Learned estimates of DFT results for real and hypothetical materials (not calculations):

| Compound | Method | Remark | per-atom formation energy [eV atom⁻¹] |
|---|---|---|---|
| melt-quenched amorphous Te41As35S16Ge8 | ML-r²SCAN+D3 | a learned potential made the glass | 0.04 |
| melt-quenched amorphous Al2O3-GeO2 (molar ratio 34.2:65.8) | ML-DFT (r2SCAN) | a learned potential made the glass | -2.59 |
| amorphous Si59Ta28La13 oxynitride with 37% N | ML-DFT (r2SCAN) | a learned potential made the glass | -2.26 |
| melt-quenched amorphous Te43Sb34Ge18Si5 | ML-r²SCAN+D3 | a learned potential made the glass | 0.05 |
| melt-quenched amorphous Te29As26Sb19Ge16Se10 | ML-r²SCAN+D3 | a learned potential made the glass | 0.04 |
| melt-quenched amorphous Se58Si42 | ML-r²SCAN+D3 | a learned potential made the glass | -0.33 |
| melt-quenched amorphous Se49Si18Ga17Te16 | ML-r²SCAN+D3 | a learned potential made the glass | -0.37 |
| melt-quenched amorphous Se90Ge6Si4 | ML-r²SCAN+D3 | a learned potential made the glass | -0.02 |
| melt-quenched amorphous Si0.84Zr0.16O1.06N0.62 | ML-DFT (r2SCAN) | a learned potential made the glass | -2.20 |
| melt-quenched amorphous Te66Ga21Se13 | ML-r²SCAN+D3 | a learned potential made the glass | -0.14 |
| amorphous Ge14Sb13Si9Se34Te30 | ML-r²SCAN+D3 | a learned potential made the glass | -0.12 |
| melt-quenched amorphous GeO1.26N0.49 | ML-DFT (r2SCAN) | a learned potential made the glass | -1.60 |
| melt-quenched amorphous SiO2-Ta2O5-TiO2 (molar ratio 54.5:21.2:24.2) | ML-DFT (r2SCAN) | a learned potential made the glass | -2.92 |
| amorphous Ge68Sr32 oxynitride with 40% N | ML-DFT (r2SCAN) | a learned potential made the glass | -1.76 |
| melt-quenched amorphous Y2O3-SiO2-SrO (molar ratio 29.9:39:31.2) | ML-DFT (r2SCAN) | a learned potential made the glass | -3.44 |
| melt-quenched amorphous La2O3-Y2O3-MgO-SiO2 (molar ratio 27.1:23.3:30.1:19.5) | ML-DFT (r2SCAN) | a learned potential made the glass | -3.43 |
| amorphous Si59Al41 oxynitride with 7% N | ML-DFT (r2SCAN) | a learned potential made the glass | -2.82 |
| melt-quenched amorphous Te88As12 | ML-r²SCAN+D3 | a learned potential made the glass | 0.12 |
| amorphous Si37Ga7Ge56 | ML-r²SCAN+D3 | a learned potential made the glass | -0.32 |
| melt-quenched amorphous SiO2-Al2O3-TiO2 (molar ratio 82:12.4:5.6) | ML-DFT (r2SCAN) | a learned potential made the glass | -2.95 |
| melt-quenched amorphous S71Sb25As4 | ML-r²SCAN+D3 | a learned potential made the glass | -0.08 |
| melt-quenched amorphous Al0.53Si0.47O1.08N0.44 | ML-DFT (r2SCAN) | a learned potential made the glass | -2.41 |
| amorphous Al71Ta29 oxide | ML-DFT (r2SCAN) | a learned potential made the glass | -3.06 |
| melt-quenched amorphous Te47Se36As17 | ML-r²SCAN+D3 | a learned potential made the glass | 0.07 |